Predictions of a model fitted to DFT for materials that may not exist

According to ML-r²SCAN, Al7Fe5Sc6 (P6_3/mcm) has a plasma frequency of 1.80 eV.

At the ML-r²SCAN level, Hf2Rh6C (Fm-3m) shows a plasma frequency of 4.05 eV.

At the ML-r²SCAN level, YSnNa (P4/nmm) shows a plasma frequency of 1.24 eV.

According to ML-r²SCAN, Ag3TcI2F6 (P-1) has a plasma frequency of 1.31 eV.

According to ML-r²SCAN, CuLi6Se4 (I-42m) has a plasma frequency of 1.93 eV.

According to ML-r2SCAN+U, Mn2Eu3O6 (I4/mmm) has a plasma frequency of 1.13 eV.

At the ML-r²SCAN level, La4Ta2Sn (Cm) shows a plasma frequency of 2.00 eV.

At the ML-r²SCAN level, Ag2Ir2La5 (Cmce) shows a plasma frequency of 2.16 eV.

According to ML-r²SCAN, IrCrSrP2 (I-4m2) has a plasma frequency of 2.90 eV.

At the ML-r²SCAN level, Zr3Co2Pt (P4/mmm) shows a plasma frequency of 4.00 eV.

According to ML-r²SCAN, IrNb5 (Cmmm) has a plasma frequency of 5.59 eV.

According to ML-r²SCAN, Al10Ti (Fd-3m) has a plasma frequency of 3.64 eV.